| compound | space group | system | method | remark | result |
|---|---|---|---|---|---|
| ZnGeO3 | R3c | Al on Zn's site | ML-r²SCAN with HSE06 band edges | further charges may be stable | charge-state transition level (0/+1) referenced to the VBM 3.7 eV |
| Mn2AsTe | I4/mmm | - | ML-r²SCAN and r²SCAN+rVV10 | - | electronic part of the relative permittivity (εel) 12 |
| cubic CdTe(110) on top of tetragonal BaHfN2(001) | - | - | ML-r²SCAN+rVV10 with HSE06 band edges | - | valence-band offset (CdTe minus BaHfN2) -1.0 eV |
| Pt(111) bonded to B-terminated MoB2(0001) | - | - | ML-r²SCAN+rVV10 | this method failed a lab check | ideal work of separation (W_sep) 3.8 J m-2 |
| Tl2BaP4O12 | I-4 | - | ML-DFT (r2SCAN) | - | average linear thermal expansivity at room temperature 15 10⁻⁶/K |
| ZrSnSiO6 | P1 | - | ML-r²SCAN+rVV10 | - | bulk modulus B 188 GPa |
| Na4RuMo3Y4 intermetallic | Pm | (10-1)-oriented surface | ML-RPBE | - | hydrogen adsorption energy calculated with the RPBE functional -0.5 eV |
| Hf3Zn | Cmcm | - | ML-DFT (r2SCAN) | without LO-TO splitting | ω_max(Γ) 181 1/cm |
| Mg2Co4IrRh3 intermetallic | P-3m1 | - | ML-DFT (r2SCAN) | - | bulk modulus B 179 GPa |
| Ti2Pd3/α-Ga2O3(0001) interface | - | - | ML-DFT (r2SCAN) | - | specific interface energy γi -2.0 J m-2 |
| copper chromium oxide (CuCrO3) | C2/m | - | ML-DFT (r2SCAN) | without LO-TO splitting | ω_max(Γ) 693 1/cm |
| amorphous Co53P39H8 | - | - | ML-DFT (r2SCAN) | a learned potential made the glass | density 6.5 g cm⁻³ |
| V3Au6In intermetallic | P2_13 | - | ML-DFT (PBEsol) | - | bulk modulus B 159 GPa |
| Nb2Ag2Pt6WAu5 | P31m | - | ML-DFT (r2SCAN) | - | intraband plasma frequency 3.9 eV |
| Er2Zr3Ru15 intermetallic | P4/mmm | (115)-oriented surface | ML-DFT (r2SCAN) | - | E_vac − EF 4.2 eV |
| Rh2In intermetallic | P6_3/mmc | (10-10)-oriented surface | ML-DFT (r2SCAN) | - | E_vac − EF 4.5 eV |